# Estimates from a network trained on simulations for possibly hypothetical materials

With ML-r²SCAN, we obtain for AuCa8In6Pt3Sr2Zn [P4/nmm] a reflectivity at 550 nm of 59.7 %. With ML-r²SCAN, we obtain for DyRu2Si2 [I4/mmm] a reflectivity at 550 nm of 45.9 %. With ML-r²SCAN, we obtain for GaPt3Sn4Sr2 [P-4m2] a reflectivity at 550 nm of 56.4 %. With ML-r²SCAN, we obtain for Mn4VBi2 [R3m] a reflectivity at 550 nm of 49.6 %. Calculations on Mg2AuMn3 [P63/mmc] with ML-r²SCAN yield a reflectivity at 550 nm of 57.4 %. With ML-r²SCAN, we obtain for CCd2O7Ti6Y3 [I4/mmm] a reflectivity at 550 nm of 44.6 %. With ML-r²SCAN, we obtain for Hf3AgGa2 [P-3m1] a reflectivity at 550 nm of 49.9 %. With ML-r2SCAN+rVV10, we obtain for GeHf2Ho2Sb [Cm] a reflectivity at 550 nm of 43.1 %. With ML-r²SCAN, we obtain for As4Cr2Si4Y [Immm] a reflectivity at 550 nm of 49.2 %. With ML-r²SCAN, we obtain for Mn2Pd2Au [C2/m] a reflectivity at 550 nm of 56.7 %. With ML-r²SCAN, we obtain for BaGa3Zn2 [P6/mmm] a reflectivity at 550 nm of 68.2 %. Calculations on BiGa3La2Pt4 [P-4m2] with ML-r²SCAN yield a reflectivity at 550 nm of 53.7 %. With ML-r²SCAN, we obtain for CaTa6C3S6 [C2/m] a reflectivity at 550 nm of 27.4 %. With ML-r²SCAN, we obtain for CrCu3 [Pmmn] a reflectivity at 550 nm of 57.5 %. Calculations on Ba5Ni2Zr4 [P2/m] with ML-r²SCAN yield a reflectivity at 550 nm of 50.7 %. With ML-r²SCAN, we obtain for GeNi2 [P63/mmc] a reflectivity at 550 nm of 47.0 %. With ML-r²SCAN, we obtain for Au8IrNi2 [C2/m] a reflectivity at 550 nm of 62.3 %. With ML-r²SCAN, we obtain for Sc2Ni3Rh [R-3m] a reflectivity at 550 nm of 61.5 %. With ML-r²SCAN, we obtain for Ca3PdSn7Sr5 [Amm2] a reflectivity at 550 nm of 45.9 %. Calculations on CrMn3 [I4/mmm] with ML-r²SCAN yield a reflectivity at 550 nm of 42.5 %. Calculations on PtAu [Pm-3m] with ML-r²SCAN yield a reflectivity at 550 nm of 63.0 %. With ML-r2SCAN+rVV10, we obtain for Bi2SiZn [P-4m2] a reflectivity at 550 nm of 41.1 %. Calculations on N2RhZn6 [P-3m1] with ML-r²SCAN yield a reflectivity at 550 nm of 42.1 %. Calculations on Ir4La2Si3Ta [P-4m2] with ML-r²SCAN yield a reflectivity at 550 nm of 41.5 %.